Approximate values from a learned model (not calculations)

[ML-r2SCAN+rVV10] amorphous Sb45P12Ta11Se32 (remark: a learned potential made the glass): formation energy = -0.18 eV/atom
[ML-r2SCAN] (0001) Co3Cu5 surface [#164]: work function = 4.70 eV